amorphous Sb37Ti34Bi18Pb11 oxide
functional: ML-DFT (r2SCAN)
remark: a learned potential made the glass
static dielectric constant: 21

Ti₃BiMoPtAu₇ (space group Pm, #6)
functional: ML-DFT (r2SCAN)
formation energy: -0.3 eV per atom

C₁₁H₉ClN₂O₂ (space group P1̄, #2)
functional: an ML model of an optimally tuned hybrid with spin-orbit coupling
predicted band gap: 4.7 eV

Hg₃SnH (space group Pm3̄m, #221)
functional: ML-DFT (r2SCAN)
bulk modulus: 40 GPa

RbNa₂AsSe₄ (space group I4̄2m, #121)
functional: ML-hybrid DFT (HSE06)
predicted band gap: 2.0 eV

Cu(111) (Fm3̄m)/BaTiO₃(112̄0) (R3m) interface
functional: ML-r2SCAN+rVV10 with HSE06 band edges
remark: this method failed a lab check
electron barrier: 0.2 eV

(0001) Pt₂AuZn surface (space group R3̄m, #166)
functional: ML-DFT (r2SCAN)
adsorption energy of S by r2SCAN: -0.3 eV

Ca₂YIrO₆ (space group P2₁/c, #14)
functional: ML-DFT (r2SCAN)
plasma frequency: 1.1 eV

LaPdGeIn (space group P63mc)
functional: ML-DFT (r2SCAN)
bulk modulus: 84 GPa

LaPdPt2Si2 (space group P-3m1)
functional: ML-DFT (r2SCAN)
formation energy: -1.0 eV per atom

LiPtRh4Al6 (space group P2/m)
functional: ML-DFT (PBEsol)
predicted band gap: 0.0 eV

Mg₃CdOF₆ (space group P6₃mc, #186)
functional: ML-r2SCAN+U
hole mass: 8 m_e

Sc₆Rh₂Sn (space group Pm, #6)
functional: ML-DFT (r2SCAN)
formation energy: -0.7 eV per atom

amorphous Sb65Te12As23
functional: ML-r2SCAN with HSE06's shift
remark: a learned potential made the glass; this method failed a lab check
predicted Tauc gap: 0.3 eV

(210) Ac₃Ru₄Ge₁₃ surface (space group Pm3̄n, #223)
functional: ML-RPBE
adsorption energy of N by RPBE: 0.1 eV

Hg0.5Zn0.5S/GaP0.6875Sb0.3125 on GaAs(001)
functional: ML-HSE06 + SOC
remark: this method failed a lab check
hole barrier from the first layer into the second: -1.1 eV

Os/BP(001) interface
functional: ML-DFT (r2SCAN)
interface energy: 2.2 J/m²

Sb₁₄Si₄Te₇₁Se₁₁ glass
functional: ML-hybrid DFT (HSE06)
remark: a learned potential made the glass
predicted gap without tail states: 1.2 eV

Si₃₈Te₄₉Se₁₃ glass
functional: ML-DFT (r2SCAN)
remark: a learned potential made the glass
static dielectric constant: 9

amorphous In81Ag19 oxide
functional: ML-DFT (r2SCAN)
remark: a learned potential made the glass
static dielectric constant: 16

Sr3Ce2PaN6 (space group C2/m), (100) surface
functional: ML-DFT (r2SCAN)
surface energy: 0.7 J/m²

CrSbO₂F₆ (space group P1̄, #2)
functional: ML-r2SCAN+U
predicted band gap: 1.0 eV

IrAu₅ (space group C2/m, #12)
functional: ML-DFT (r2SCAN)
bulk modulus: 175 GPa

Sm(OH)₂Cl (space group Pnma, #62), 300 K
functional: ML-r2SCAN+rVV10
isotopically pure lattice thermal conductivity: 4 W/(m K)

Fe(110)/SnO₂(100)
functional: ML-r2SCAN+rVV10 with HSE06 band edges
electron barrier: -0.4 eV

Y(0001)/V-ended SrVO₃(001)
functional: ML-r2SCAN+rVV10
remark: this method failed a lab check
work of separation: 4.1 J/m²

monolayer GeS on Rh(111)
functional: ML-r2SCAN+rVV10
unrelaxed work of separation: 2.5 J/m²

Na2MoO4 (space group Fd-3m), neutral O vacancy, O-rich
functional: ML-r2SCANh
formation energy: 5.3 eV

Zr₂Rh/InAlAs₂(001) interface
functional: ML-r2SCAN with HSE06 band edges
remark: this method failed a lab check
electron barrier: 0.4 eV

(311) calcium monohydride surface (space group Fm3̄m, #225)
functional: ML-DFT (r2SCAN)
work function: 2.5 eV

Rb₂AlMo₁₂N₁₅ (space group C2/c, #15)
functional: ML-DFT (r2SCAN)
phonon-limited resistivity at 300 K: 129 μΩ cm

(010) PbAu₂SiSe₄ surface (space group I222, #23), from the bulk band edges
functional: ML-r2SCAN+rVV10
ionization energy: 5.5 eV